Properties predicted by machine learning (not first-principles results)

ML-r2SCAN run on amorphous Co77W23 (remark: a learned potential made the glass; the modulus is about 15% above a fully relaxed glass's) finished: elastic modulus = 184 GPa
ML-r²SCAN+rVV10 run on a-SbTeSe (atomic ratio Sb:Te:Se = 18:44:38) (remark: a learned potential made the glass) finished: elastic modulus = 19.0 GPa
ML-r²SCAN+rVV10 run on a-B–Si–O–N (21 at.% B, 20.2 at.% Si, 32.3 at.% O and 26.4 at.% N) (remark: a learned potential made the glass) finished: elastic modulus = 96 GPa
ML-r²SCAN+rVV10 run on amorphous In23Se30S39Te8 (remark: a learned potential made the glass) finished: elastic modulus = 25.6 GPa
ML-r²SCAN+rVV10 run on a-CO (atomic ratio C:O = 76:24, mass density 2.401 g cm⁻³) (remark: a learned potential made the glass) finished: elastic modulus = 238 GPa
ML-r2SCAN run on TaFeZrSi metallic glass (atomic ratio Ta:Fe:Zr:Si = 30:26:9:35) (remark: a learned potential made the glass; the modulus is about 15% above a fully relaxed glass's) finished: elastic modulus = 175 GPa
ML-r²SCAN+rVV10 run on a-Si–Nb–B–O–N (22.4 at.% Si, 8.1 at.% Nb, 3.4 at.% B, 58.2 at.% O and 7.9 at.% N) (remark: a learned potential made the glass) finished: elastic modulus = 70 GPa
ML-r²SCAN+rVV10 run on a-AgSiSb (atomic ratio Ag:Si:Sb = 19:5:76) (remark: a learned potential made the glass) finished: elastic modulus = 38.4 GPa
ML-r²SCAN+rVV10 run on a-Sn–In–W–O (13.5 at.% Sn, 12.2 at.% In, 7.2 at.% W and 67.1 at.% O) (remark: a learned potential made the glass) finished: elastic modulus = 97 GPa
ML-r²SCAN+rVV10 run on a-Zn–Si–W–Ge–O (12.5 at.% Zn, 9.4 at.% Si, 8.3 at.% W, 4.5 at.% Ge and 65.3 at.% O) (remark: a learned potential made the glass) finished: elastic modulus = 54 GPa
ML-r²SCAN+rVV10 run on a-Al–Si–W–O (23.4 at.% Al, 9 at.% Si, 3.6 at.% W and 64 at.% O) (remark: a learned potential made the glass) finished: elastic modulus = 103 GPa
ML-r²SCAN+rVV10 run on a-Ta₂₃.₈Si₃.₈Ti₁.₈O₇₀.₆ (remark: a learned potential made the glass) finished: elastic modulus = 88 GPa